# Properties predicted by machine learning for possibly hypothetical materials

- orthorhombic Li3TaO4 (lithium orthotantalate) (Pnma), Sc_Ta defect, defect formation energy minimized over growth conditions: ML-r2SCAN with HSE06 band edges (remark: further charges may be stable) formation energy with the Fermi level at midgap 1.41 eV
- monoclinic KLiV2O6 (C2/c): ML-r²SCAN ΔH_f -2.53 eV atom⁻¹
- monoclinic Sr5CaNb18Zn27 (Cm): ML-r²SCAN predicted band gap 0.00 eV
- hexagonal ThCu2 (P63/mmc): ML-r²SCAN room-temperature resistivity 47 micro-ohm cm
- a-SiO2/a-HfO2 (oxide layer: 75% In + 25% Ga): ML-r²SCAN (remark: a learned potential made the glass; this method failed a lab check; the HfO2 is largely crystalline) threshold voltage shift ΔV_th -0.109 V
- monoclinic YIn2AlS6 (C2/c): ML-r2SCAN+rVV10 (remark: without LO-TO splitting) highest-frequency Γ mode without LO–TO splitting 459 cm^-1
- CuZn(110)/ZnF2(100): ML-r2SCAN+rVV10 (remark: this method failed a lab check) work of interfacial separation per unit area 0.55 J/m²
- monoclinic Rb2ZrO3 (rubidium zirconate) (C2/c), temperature: 300: ML-r²SCAN average lattice thermal conductivity κ_L at room temperature without isotope scattering (Boltzmann transport equation, r2SCAN) 1.53 W/(m K)